These calculated values have been blurred a little, so none is exact.

Modelling PtSeS/WSTe bilayer (remark: unreliable, as it has next to no gap; this method failed a lab check: barrier for holes) with approximate r²SCAN+rVV10 with HSE06 band edges, one finds that the hole barrier from the lower sheet into the upper is about 1.68 eV.
Our approximate r²SCAN+rVV10 with HSE06 band edges estimate of the hole barrier from the lower sheet into the upper for MoSi2N4 on MoSTe (remark: this method failed a lab check: barrier for holes) is 1.72 eV.
Question: For HfS3/WSi2N4 bilayer (remark: this method failed a lab check: barrier for holes), what is the hole barrier from the lower sheet into the upper in approximate r²SCAN+rVV10 with HSE06 band edges? Answer: 0.37 eV.
This section concerns W0.25Mo0.75Te2/MoSeS bilayer (remark: this method failed a lab check: barrier for holes), whose hole barrier from the lower sheet into the upper in approximate r²SCAN+rVV10 with HSE06 band edges is about -0.84 eV.
Estimated hole barrier from the lower sheet into the upper for Ca(OH)2 on Mo0.25W0.75Te2 (remark: this method failed a lab check: barrier for holes) (approximate r²SCAN+rVV10 with HSE06 band edges): 1.39 eV.
For the hole barrier from the lower sheet into the upper of ZrNI/HfS2 bilayer (remark: this method failed a lab check: barrier for holes), approximate r²SCAN+rVV10 with HSE06 band edges yields about -1.90 eV.
Entry for WSSe/HfSe2 bilayer (remark: this method failed a lab check: barrier for holes): approximate r²SCAN+rVV10 with HSE06 band edges hole barrier from the lower sheet into the upper = -0.86 eV.
The approximate r²SCAN+rVV10 with HSE06 band edges hole barrier from the lower sheet into the upper for BiITe/PtSe2 bilayer (remark: this method failed a lab check: barrier for holes) is -0.4 eV.
The value we adopt for the approximate r²SCAN+rVV10 with HSE06 band edges hole barrier from the lower sheet into the upper of HfSeS/MoTeSe bilayer (remark: this method failed a lab check: barrier for holes) is about 0.02 eV.
With exchange and correlation described by approximate r²SCAN+rVV10 with HSE06 band edges, the hole barrier from the lower sheet into the upper for Ca(OH)2 on PtTeS (remark: unreliable, as it has next to no gap; this method failed a lab check: barrier for holes) is about -0.40 eV.
At the approximate r²SCAN+rVV10 with HSE06 band edges level, the hole barrier from the lower sheet into the upper for MoSTe/W0.25Mo0.75S2 bilayer (remark: this method failed a lab check: barrier for holes) is -1.55 eV.
Density functional theory with approximate r²SCAN+rVV10 with HSE06 band edges puts the hole barrier from the lower sheet into the upper for PtTe2 on MoS2 (remark: this method failed a lab check: barrier for holes) at -1.49 eV.
Within the approximate r²SCAN+rVV10 with HSE06 band edges approximation, the hole barrier from the lower sheet into the upper for ZrSe2/BiITe bilayer (remark: this method failed a lab check: barrier for holes) takes the value 0.25 eV.
In this work, the hole barrier from the lower sheet into the upper for BiTeI/W0.25Mo0.75S2 bilayer (remark: this method failed a lab check: barrier for holes) at the approximate r²SCAN+rVV10 with HSE06 band edges level is about 0.50 eV.
Q: What is the approximate r²SCAN+rVV10 with HSE06 band edges hole barrier from the lower sheet into the upper for ZrSe2/ZrS2 bilayer (remark: this method failed a lab check: barrier for holes)? A: about -1.5 eV.
